ML-r²SCAN predicts that MgPtMoO6 (P2/c, no. 13) has an estimated direct gap E_g^dir of 1.26 eV.